ML estimates for materials that may not exist (not calculations)

## tetragonal Mn2PtCu (I-4m2)
ML-DFT-r2SCAN results
heat of formation: -0.41 eV/atom

## AlAs1−xSbx (x = 0.1875)/In0.75Ga0.25P0.75Sb0.25 interface, (110) orientation, at the in-plane lattice constant of InAs0.625P0.375
ML-HSE06 with spin–orbit coupling results
remark: this method failed a lab check
conduction band offset ΔE_c (positive if lower in AlAs0.8125Sb0.1875): -0.57 eV